Surrogate-model predictions

formula & symmetry & system & method & binding energy (positive if they attract) (Ga_i(+3) + O_i(0) → Ga_i–O_i(+3)) [eV] \\
\hline
wurtzite GaN & P63mc & interstitial Ga next to interstitial O & ML-HSE06 & 1.11 \\